Approximate values from a learned model.

| Formula | Space group | System | Method | E_vac − EF [eV] |
|---|---|---|---|---|
| NbRhPd2(114) | No. 139 | - | ML-DFT-r2SCAN | 4.55 |
| Au6Mo | C2/m | (112) surface | ML-DFT-r2SCAN | 5.08 |